Neural-network predictions for known or invented materials (not first-principles results):

According to ML-r2SCAN, averaged at 300 K, over all directions, GdO₄Se (No. 15) has an avg. mh* of 4.9 m_0.
At the ML-r2SCAN+U level, FeGa₄NaO₈ (No. 8) shows an effective mass of a hole (m*h) of 6.1 m_0.
At the ML-r2SCAN+U level, CdLiO₄V (No. 63) shows an effective mass of a hole (m*h) of 1.98 m_0.
At the ML-r2SCAN+rVV10 level, Br₆In₂TlY (No. 146) shows an effective mass of a hole (m*h) of 2.09 m_0.
At the ML-r2SCAN+rVV10 level, Cl₄InPtSe₂Tl (No. 1) shows an effective mass of a hole (m*h) of 1.86 m_0.
At the ML-r2SCAN+rVV10 level, La3AlTiSe7 (P63) shows an effective mass of a hole (m*h) of 1.95 m_0.
At the ML-r2SCAN meta-GGA level, CaH₆MgRu (No. 216) shows an effective mass of a hole (m*h) of 13.3 m_0.
At the ML-r2SCAN+U level, Cr₃Na₂O₈ (No. 100) shows an effective mass of a hole (m*h) of 11.4 m_0.
At the ML-r2SCAN meta-GGA level, AsGaO₆Zr (No. 102) shows an effective mass of a hole (m*h) of 1.80 m_0.
At the ML-r2SCAN meta-GGA level, Na₂O₈PTmW (No. 73) shows an effective mass of a hole (m*h) of 14.0 m_0.
According to ML-r2SCAN+U, K2CuMnCl6 (P1) has an effective mass of a hole (m*h) of 3.5 m_0.
According to ML-r2SCAN meta-GGA, ScGaTeO6 (P-31c) has an effective mass of a hole (m*h) of 4.4 m_0.
At the ML-r2SCAN+rVV10 level, C₈H₇BrO₄ (No. 14) shows an effective mass of a hole (m*h) of 6.4 m_0.
According to ML-r2SCAN+rVV10, BaWO4 (P21/c) has an effective mass of a hole (m*h) of 5.5 m_0.
According to ML-r2SCAN+rVV10, Br₈Cd₃Cl₁₆Sn₃Sr₆ (No. 9) has an effective mass of a hole (m*h) of 2.80 m_0.
According to ML-r2SCAN+U, O₆PbPuRh (No. 163) has an effective mass of a hole (m*h) of 2.47 m_0.
At the ML-r2SCAN meta-GGA level, Lu₂S₄Zn (No. 62) shows an effective mass of a hole (m*h) of 0.82 m_0.
At the ML-HSE06 with spin-orbit coupling where it matters, averaged at 300 K, over all directions level, Ga4AsP3 (I-42m) shows an average hole effective mass (HSE06) of 0.43 m_0.
According to ML-r2SCAN meta-GGA, Li2MnAlH6 (Fm-3m) has an effective mass of a hole (m*h) of 3.7 m_0.
According to ML-r2SCAN+rVV10, Si20H15Nb3O (P-1) has an effective mass of a hole (m*h) of 1.76 m_0.
According to ML-r2SCAN+rVV10, C₁₄H₁₁BrO₂S (No. 4) has an effective mass of a hole (m*h) of 8.1 m_0.
According to ML-r2SCAN meta-GGA, UFeS3 (Pnma) has an effective mass of a hole (m*h) of 5.2 m_0.
According to ML-r2SCAN+rVV10, NaSe₂Tb (No. 166) has an effective mass of a hole (m*h) of 0.79 m_0.
According to ML-r2SCAN meta-GGA, CdZnSe2 (Pmn21) has an effective mass of a hole (m*h) of 0.69 m_0.